# ML estimates (not simulated directly)

According to ML-r²SCAN with HSE06 band edges, Mo3Os on Si(111), with Ir segregation (remark: this method failed a lab check) has an electron Schottky barrier of 0.61 eV.
According to ML-r²SCAN, quasi-harmonic to first order, Pt5V [#12] has a mean linear thermal expansion coefficient at 300 K from r2SCAN of 9.4 ×10⁻⁶ K⁻¹.
At the ML-r²SCAN with HSE06 band edges level, Ti on Ta's site in ScTaO4 [Cmcm] (in the growth that favours it most) (remark: further charges may be stable) shows a midgap formation energy of 0.49 eV.
According to ML-DFT (r2SCAN), a dilute Se solute in β-Hf has a heat of solution with respect to the pure elemental solute of -0.47 eV.
At the ML-DFT (r2SCAN) level, RuYO4 [#7] (at 300 K) shows a kL (no isotope scattering) of 3.7 W m⁻¹ K⁻¹.
According to ML-hybrid DFT (HSE06), MoO5Sb [#85] has a valence-band hole effective mass of 8.0 mₑ.
According to ML-DFT (r2SCAN), ZrCeSi2N5 [#14] has an estimated band-gap energy of 0.56 eV.
According to ML-DFT (r2SCAN), Ba2La4Ge3Rh9 [#166] has an E_form of -0.74 eV per atom.
At the ML-r²SCAN+rVV10 level, amorphous Hf59Zr28Mo13 oxide (remark: a learned potential made the glass) shows a ΔEf of -3.48 eV per atom.
At the ML-r²SCAN+rVV10 level, amorphous Hf65La35 oxynitride with 32% N (remark: a learned potential made the glass) shows a Young's modulus of elasticity of 117 GPa.
According to ML-DFT (r2SCAN), the (20-23) surface of HfSnRuPt [P63/mmc] has a surface energy of 1.60 J/m².
According to ML-DFT (r2SCAN), Bi2Ni4Zr3Sb2 [#121] has a K0 of 112 GPa.
At the ML model of a dielectric-dependent hybrid with spin–orbit coupling level, the junction between β-Al0.5In0.25Ga1.25O3 and β-AlGaO3, pseudomorphic on β-Al0.5Ga1.5O3(−201) (remark: this method failed a lab check) shows a valence band offset (β-Al0.5In0.25Ga1.25O3 relative to β-AlGaO3) of 0.39 eV.
According to ML-DFT (r2SCAN), V2FrI6 [#162] has an E_form of -0.95 eV per atom.
At the ML-HSE06 with spin–orbit coupling level, the junction between AlAs0.5625P0.4375 and Si0.34375Ge0.65625, pseudomorphic on GaAs(001) (remark: this method failed a lab check) shows a valence band offset (AlAs0.5625P0.4375 relative to Si0.34375Ge0.65625) of -1.08 eV.
According to ML-r²SCAN with HSE06 band edges, an oxygen vacancy defect in GaLaBaO4 [#19] (in the growth that favours it most) (remark: further charges may be stable) has a midgap formation energy of 0.64 eV.
At the ML-r²SCAN+rVV10 level, Ia-3 Sc2O3(100) on F-43m InP(100) (remark: this method failed a lab check) shows an interface separation energy of 1.45 J/m².
At the ML-r²SCAN+rVV10 level, a La2O2Se(01-11) [P-3m1]/AlAs(100) [F-43m] stack (remark: this method failed a lab check) shows an interface separation energy of 1.21 J/m².
At the ML-r²SCAN+rVV10 with HSE06 band edges level, a FeAs2(101) [Pnnm]/Ca4Bi2O(001) [I4/mmm] heterostructure shows a valence band offset (FeAs2 relative to Ca4Bi2O) of -0.48 eV.
According to ML-RPBE, the (012) surface of OsAg3Ge4 [P21/m] has an Ead of H using RPBE of -0.23 eV.
According to ML-hybrid DFT (HSE06), glassy SiAlTaON (23.3 at.% Si, 9.4 at.% Al, 4.9 at.% Ta, 41.2 at.% O and 21.2 at.% N) (remark: a learned potential made the glass) has an estimated electronic band gap taking tail states into account of 3.71 eV.
At the ML-r²SCAN+rVV10 level, glassy Te-N-C (24 at.% N and 10 at.% C, balance Te, 2.655 g/cm3) (remark: a learned potential made the glass) shows a Young's modulus of elasticity of 44.4 GPa.
At the ML-hybrid DFT (HSE06) level, W3Cd2Zn4Mn3S18 [#143] shows an estimated band-gap energy of 1.60 eV.
At the ML-r²SCAN+rVV10 with HSE06 band edges level, HfSiS(001) [P4/nmm] on a CuAlSe2(110) [I-42d] substrate (remark: this method failed a lab check) shows an electron Schottky barrier of 1.29 eV.